Approximate values from a learned model for possibly hypothetical materials (not calculations):

At the ML-r2SCAN+rVV10 level, amorphous Cu93In7 (2.781 g/cm3) (remark: a learned potential made the glass) shows a formation energy E_f of 0.28 eV/atom. According to ML-r2SCAN, a largely disordered CuHf/a-Al2O3 gate stack, with 7 interfacial O atoms per nm² (remark: a learned potential made the glass; this method failed a lab check) has an effective metal work function of 3.72 eV. At the ML-r2SCAN+rVV10 with HSE06 band edges level, the ML ZrSe2/AuIn2 (111) interface (remark: this method failed a lab check) shows a φ_Bn of 0.24 eV. According to ML-r2SCAN, Pt7GaIn2 in I4/mmm has a compression modulus of 197 GPa. At the ML-r2SCAN+rVV10 with HSE06 band edges level, Au (001) on SrF2 (110) (fluorite structure) shows a φ_Bn of 5.01 eV. At the ML-HSE06+SOC level, the GaAs1−xPx (x = 0.875)/Si1−xGex (x = 0.875) heterojunction (substrate: Al0.9375Ga0.0625As(001)) (remark: this method failed a lab check) shows a CBM of Si0.125Ge0.875 relative to GaAs0.125P0.875 of -0.01 eV. According to ML-r2SCAN+rVV10 with HSE06 band edges, a film of Ti3B4 (001) on RbNdS2 (10-14) (remark: this method failed a lab check; 4f levels left out) has a φ_Bn of 0.18 eV. According to ML-r2SCAN, Dy3ScS6 in No. 11 (remark: without LO-TO splitting) has a maximum zone-center phonon frequency (no LO-TO splitting) of 356 cm^-1. At the ML model of the study of adsorption in HSE06+D4 (starting from r2SCAN's structures) level, the (0001) surface of CuAl2Ge2 in P-3m1 shows a N adsorption energy (HSE06+D4) of 0.15 eV. According to ML-r2SCAN+rVV10, bilayer InCl3 (remark: this method failed a lab check) has an interfacial work of separation of 0.170 J/m^2. According to ML-r2SCAN+rVV10, Ca (111) on S-terminated Ti2SC (0001) (211 MAX structure) (remark: this method failed a lab check) has an ideal work of separation (W_sep) of 2.53 J/m^2. According to ML-r2SCAN+rVV10 with HSE06 band edges, interstitial H in Fr2PdSe2 in Immm (remark: further charges may be stable) has a (1+/0) charge transition level above the VBM of 0.88 eV. At the ML-PBEsol level, ZnAuMn2W in No. 63 shows a predicted energy gap of 0.00 eV. At the ML-RPBE level, the (001) Al11InCu10Pd2 surface in No. 123 shows a H adsorption energy (RPBE) of 0.25 eV. According to ML-r2SCAN+rVV10, the (100) surface of Bi2Te3 in Pnma has an ionization potential (IP) of 5.16 eV. At the ML-r2SCAN+rVV10 level, a film of SrHg (100) on RuP2 (101) (remark: this method failed a lab check) shows a separation work of 2.08 J/m^2.